# Neural-network predictions for materials that may not exist (not simulated directly)

C6H5K2NaO7 (#2), Ta incorporated on the O sublattice (TaO); ML-r²SCAN+rVV10 with HSE06 band edges (remark: further charges may be stable); transition level above valence band (0/-1) 4.4 eV